# Properties predicted by machine learning for possibly hypothetical materials

| Compound | Space group | System | Functional | Remark | Charge-state -1 formation energy (E_F at the VB maximum) [eV] |
|---|---|---|---|---|---|
| ordered Cd₀.₅Zn₀.₅Te | Cm | interstitial H atom (Hᵢ), growth conditions most conducive to defect formation | ML-r²SCAN+rVV10 with HSE06 band edges | further charges may be stable | 2.9 |
| GaAlO₃ | Pna2₁ | interstitial H atom (Hᵢ), growth conditions most conducive to defect formation | ML-r²SCAN with HSE06 band edges | further charges may be stable | 7.4 |
| BiSb₇Se₁₂ | C2/m | interstitial H atom (Hᵢ), growth conditions most conducive to defect formation | ML-r²SCAN+rVV10 with HSE06 band edges | further charges may be stable | 2.0 |
| ordered LiIn₃Ag₂Se₄.₅S₁.₅ | C2 | Ag vacancy (VAg), growth conditions most conducive to defect formation | ML-r²SCAN with HSE06 band edges | further charges may be stable | 1.2 |
| YSi3N5 | P212121 | interstitial N, in the growth that favours it most | ML-r²SCAN with HSE06 band edges | further charges may be stable | 7.1 |
| stannous telluride | Pnma | substitutional Cr impurity at the Sn site (CrSn), growth conditions most conducive to defect formation | ML-r²SCAN+rVV10 with HSE06 band edges | further charges may be stable | 1.4 |
| ordered AgAlSe₀.₅S₁.₅ | C2 | substitutional Mg impurity at the Ag site (MgAg), growth conditions most conducive to defect formation | ML-r²SCAN with HSE06 band edges | further charges may be stable | 5.1 |
| sodium metathioantimonite | C2/c | substitutional Ni impurity at the Sb site (NiSb), growth conditions most conducive to defect formation | ML-r²SCAN with HSE06 band edges | further charges may be stable | 1.2 |
| ditantalum pentoxide | Cm | substitutional Ti impurity at the Ta site (TiTa), growth conditions most conducive to defect formation | ML-r²SCAN with HSE06 band edges | further charges may be stable | 2.9 |
| dibarium germanate | P2₁/c | substitutional N impurity at the O site (NO), growth conditions most conducive to defect formation | ML-r²SCAN with HSE06 band edges | further charges may be stable | 4.9 |
| gamma-manganese tetraphosphide | - | substitutional Si impurity at the P site (SiP), growth conditions most conducive to defect formation | ML-r²SCAN with HSE06 band edges | further charges may be stable | 1.3 |
| orthorhombic calcium difluoride | - | substitutional In impurity at the Ca site (InCa), growth conditions most conducive to defect formation | ML-r²SCAN with HSE06 band edges | further charges may be stable | 8.0 |
| Pb₃GeO₅ | P2₁ | substitutional B impurity at the O site (BO), growth conditions most conducive to defect formation | ML-r²SCAN with HSE06 band edges | further charges may be stable | 6.7 |
| AgCuHgSiSe₄ | I-4 | substitutional I impurity at the Se site (ISe), growth conditions most conducive to defect formation | ML-r²SCAN with HSE06 band edges | further charges may be stable | 2.8 |
| SrSeS₃ | Pnma | Se vacancy (VSe), growth conditions most conducive to defect formation | ML-r²SCAN+rVV10 with HSE06 band edges | further charges may be stable | 2.9 |
| silver orthothiophosphate | Pmn2₁ | substitutional Ni impurity at the Ag site (NiAg), growth conditions most conducive to defect formation | ML-r²SCAN with HSE06 band edges | further charges may be stable | 2.7 |
| orthorhombic perovskite potassium calcium trifluoride | - | interstitial H atom (Hᵢ), growth conditions most conducive to defect formation | ML-r²SCAN with HSE06 band edges | further charges may be stable | 9.1 |
| lanthanum aluminium oxide | Pna2₁ | La vacancy (VLa), growth conditions most conducive to defect formation | ML-r²SCAN with HSE06 band edges | further charges may be stable | 6.9 |
| ordered ZnSe₀.₈₇₅S₀.₁₂₅ | F-43m | substitutional F impurity at the Se site (FSe), growth conditions most conducive to defect formation | ML-r²SCAN with HSE06 band edges | further charges may be stable | 3.8 |
| Ca₃₁Al₂Sn₇As₃₂ | I4/mcm | As antisite on the Sn site (AsSn), growth conditions most conducive to defect formation | ML-r²SCAN+rVV10 with HSE06 band edges | further charges may be stable | 1.6 |
| red copper oxide | Pn-3m | substitutional Nb impurity at the Cu site (NbCu), growth conditions most conducive to defect formation | ML-r²SCAN with HSE06 band edges | further charges may be stable | 6.6 |
| cadmium(II) telluride | P6₄22 | substitutional F impurity at the Te site (FTe), growth conditions most conducive to defect formation | ML-r²SCAN+rVV10 with HSE06 band edges | further charges may be stable | 2.5 |
| NaCaSiO₃(OH) | P2₁ | substitutional Al impurity at the Si site (AlSi), growth conditions most conducive to defect formation | ML-r²SCAN with HSE06 band edges | further charges may be stable | 3.2 |